Estimates, from a fitted model

Each compound, then its ML-estimated enthalpy of formation [eV/atom]
CaNaF₃ -3.7
AlSi₂Fe -0.29
Pd₂Cd -0.37
SiS3 -0.63
FeY₂ -0.03
Cr₂Pr₂Ba₆As₂O₉ -2.7
BiTa₃O₉ -2.7
Co₃S₂ -0.41
GdZr2 -0.09
BePr₂Se₄ -1.8
PbNi -0.04
YB₃H₁₂ -0.22
Fe4C5P2H5O14 -1.4
YGe3 -0.53
RbNaSe -1.3
OsZn 0.02